In6Te7 in R-3, neutral Te vacancy, Te-rich / ML-r²SCAN / defect formation energy 1.27 eV
BiZr3O in Cmcm, neutral missing bismuth atom (V(Bi)), Bi-rich growth conditions / ML-r²SCAN / defect formation energy 2.57 eV
Ba12LaZnN6 in P-1, neutral La vacancy, La-rich / ML-r²SCAN / defect formation energy 3.38 eV
MgSrO3 in Pnma, neutral missing oxygen atom (V(O)), O-rich growth conditions / ML-r²SCAN+U / defect formation energy 0.59 eV
Co5O6 in C2/m, neutral O vacancy, O-rich / ML-r²SCAN+U / defect formation energy 3.64 eV
Sc3TiSiO16As3 in P-4m2, neutral missing oxygen atom (V(O)), O-rich growth conditions / ML-r²SCAN / defect formation energy 2.10 eV
TlMgAg2F7 in Imma, neutral missing fluorine atom (V(F)), F-rich growth conditions / ML-r²SCAN / defect formation energy 2.82 eV
PtBi3Ge2O11 in Pnnn, neutral missing oxygen atom (V(O)), O-rich growth conditions / ML-r²SCAN / defect formation energy 0.19 eV
Mo3HgSe4 in P1, neutral missing selenium atom (V(Se)), Se-rich growth conditions / ML-r²SCAN / defect formation energy 2.64 eV
Sc7Ga(AsO4)8 in I-42m, neutral O vacancy, O-rich / ML-r²SCAN / defect formation energy 2.10 eV
Rb4CGe2O7·2H2O in P-4, neutral missing germanium atom (V(Ge)), Ge-rich growth conditions / ML-r²SCAN+rVV10 / defect formation energy 6.18 eV
MoFe2S2O2 in P4/mmm, neutral missing iron atom (V(Fe)), Fe-rich growth conditions / ML-r²SCAN / defect formation energy 0.71 eV
CrNd3N5 in I4/mcm, neutral missing nitrogen atom (V(N)), N-rich growth conditions / ML-r²SCAN+rVV10 / defect formation energy 1.22 eV
GdTlSe2 in R-3m, neutral missing selenium atom (V(Se)), Se-rich growth conditions / ML-r²SCAN / defect formation energy 4.33 eV
AgSi2 in P6_3/mmc, neutral missing silver atom (V(Ag)), Ag-rich growth conditions / ML-r²SCAN / defect formation energy 0.45 eV
La5Ge3 in I4/mcm, neutral missing germanium atom (V(Ge)), Ge-rich growth conditions / ML-r²SCAN / defect formation energy 2.76 eV